Estimates, from a fitted model

compound | ML-estimated C33 [GPa]
CeFeB 120
ZrScOs 190
V$_7$B$_6$C 542
EuLaN$_4$Sr$_3$ 130
Sn$_{0.9216}$Ta$_{0.0384}$Co$_{0.01}$Mo$_{0.03}$O$_2$ 410